ML estimates:

La7Mg2PPtO3 [C2/m] by ML-r2SCAN → unscreened plasma energy of free electrons 2.0 eV
CuPtRh6 [#12] by ML-r2SCAN → unscreened plasma energy of free electrons 4.3 eV
Bi2YBa3O9 [#193] by ML-r2SCAN → unscreened plasma energy of free electrons 1.6 eV
GaZnScHo [#44] by ML-r2SCAN → unscreened plasma energy of free electrons 3.2 eV
Ru8Pd5Co5Ga10Mn12 [#107] by ML-r2SCAN → unscreened plasma energy of free electrons 3.0 eV
Zn3SiNi15As2 [#115] by ML-r2SCAN → unscreened plasma energy of free electrons 2.6 eV
TiCu4Zr5 [#123] by ML-r2SCAN → unscreened plasma energy of free electrons 3.3 eV
Fe13Co9Ni3Ir3 [C2/m] by ML-r2SCAN → unscreened plasma energy of free electrons 5.0 eV